Estimates for ideal, clean interfaces

## monoclinic Pt6Si5(001)/cubic Ti2C(100) junction
surrogate r2SCAN+rVV10 results
work of separation W_sep: 3.49 J/m^2

## hexagonal Zr(0001)/hexagonal WSe2(0001) junction
surrogate r2SCAN+rVV10 results
remark: this method failed a lab check: work of separation
work of separation W_sep: 1.91 J/m^2

## D88 Ti5Si3(10-11)/cubic AlP(110) junction
surrogate r2SCAN+rVV10 results
remark: this method failed a lab check: work of separation
work of separation W_sep: 2.19 J/m^2

## rhombohedral MoB2(10-14)/monoclinic Ba2Bi2O5(100) junction
surrogate r2SCAN+rVV10 results
remark: this method failed a lab check: work of separation
work of separation W_sep: 1.51 J/m^2

## orthorhombic FeAl3Si2(001)/cubic Xe(100) junction
surrogate r2SCAN+rVV10 results
remark: this method failed a lab check: work of separation
work of separation W_sep: 0.19 J/m^2

## hexagonal Ru(10-10)/hexagonal Cr2AlC(10-10) junction
surrogate r2SCAN+rVV10 results
work of separation W_sep: 3.77 J/m^2

## LaGaO3(120)/Zr(0001) interface
surrogate r2SCAN+rVV10 results
remark: this method failed a lab check: a work of adhesion's change between two substrates
work of separation W_sep: 2.94 J/m^2

## C2/c BiO2(100) on Pnma LaFeO3(100)
surrogate r2SCAN+rVV10 results
work of separation W_sep: 0.9 J/m^2

## ZrSi(111)/Rh(111) interface
surrogate r2SCAN+rVV10 results
remark: this method has passed no lab check, and failed one on pairs that react
work of separation W_sep: 4.44 J/m^2

## C2/m Nb2Se(001) on Im-3m Nb(110)
surrogate r2SCAN+rVV10 results
work of separation W_sep: 2.89 J/m^2

## cubic YH2(111)/hexagonal Sc2O2S(0001) junction
surrogate r2SCAN+rVV10 results
remark: this method failed a lab check: work of separation
work of separation W_sep: 1.85 J/m^2

## face-centered cubic Au(110)/cubic HoTe(100) junction
surrogate r2SCAN+rVV10 results
work of separation W_sep: 1.95 J/m^2

## tetragonal Ta2B(211)/body-centered cubic Na(100) junction
surrogate r2SCAN+rVV10 results
work of separation W_sep: 1.3 J/m^2

## hexagonal Sc5Ge3(0001)/face-centered cubic Pt(110) junction
surrogate r2SCAN+rVV10 results
work of separation W_sep: 5.67 J/m^2

## cubic PbSe(111)/cubic antiperovskite Na3OCl(100) junction
surrogate r2SCAN+rVV10 results
work of separation W_sep: 0.82 J/m^2

## hexagonal MnSb(10-10)/tetragonal CaO2(001) junction
surrogate r2SCAN+rVV10 results
remark: this method failed a lab check: work of separation
work of separation W_sep: 1.1 J/m^2

## Fm-3m Au(100) on Fm-3m Co2FeGa(100)
surrogate r2SCAN+rVV10 results
work of separation W_sep: 3.6 J/m^2

## orthorhombic ScGe(111)/antifluorite Ir2P(110) junction
surrogate r2SCAN+rVV10 results
work of separation W_sep: 3.01 J/m^2

## trigonal Sc2C(0001)/zircon-type HfSiO4(100) junction
surrogate r2SCAN+rVV10 results
remark: this method failed a lab check: work of separation
work of separation W_sep: 1.97 J/m^2

## orthorhombic PtGe(101)/orthorhombic Nb2B3(010) junction
surrogate r2SCAN+rVV10 results
work of separation W_sep: 3.77 J/m^2

## P21/c MoO2(100) on C2/m Sr2Ru3O10(100)
surrogate r2SCAN+rVV10 results
work of separation W_sep: 1.62 J/m^2

## Y(0001) on W2C(101) (ζ-Fe2N structure)
surrogate r2SCAN+rVV10 results
remark: this method has passed no lab check, and failed one on pairs that react
work of separation W_sep: 3.81 J/m^2

## hexagonal TaSi2(0001)/CuAu-type NbIr(101) junction
surrogate r2SCAN+rVV10 results
work of separation W_sep: 4.97 J/m^2

## cubic ZrRh3(110)/cubic Pd3Sn(110) junction
surrogate r2SCAN+rVV10 results
work of separation W_sep: 4.73 J/m^2

## orthorhombic GdScO3(100)/cubic Cu3NbSe4(110) junction
surrogate r2SCAN+rVV10 results
work of separation W_sep: 0.99 J/m^2

## tetragonal ThOS(001)/cubic Si(110) junction
surrogate r2SCAN+rVV10 results
work of separation W_sep: 1.11 J/m^2

## InSe(0001) (P-6m2)/orthorhombic BaI2(001) junction
surrogate r2SCAN+rVV10 results
work of separation W_sep: 0.21 J/m^2

## SnO2(100)/CuAu(101) interface
surrogate r2SCAN+rVV10 results
remark: this method failed a lab check: a work of adhesion's change between two substrates
work of separation W_sep: 0.89 J/m^2

## Fm-3m LaMg3(110) on P6/mmm TaB2(10-12)
surrogate r2SCAN+rVV10 results
work of separation W_sep: 2.88 J/m^2

## cubic YZn(111)/cubic LaP(100) junction
surrogate r2SCAN+rVV10 results
remark: this method failed a lab check: work of separation
work of separation W_sep: 1.71 J/m^2

## tetragonal Mo2N(100)/tetragonal WSi2(001) junction
surrogate r2SCAN+rVV10 results
work of separation W_sep: 3.38 J/m^2

## orthorhombic Nb3B4(001)/Fe2P-type Pd2Si(0001) junction
surrogate r2SCAN+rVV10 results
work of separation W_sep: 4.19 J/m^2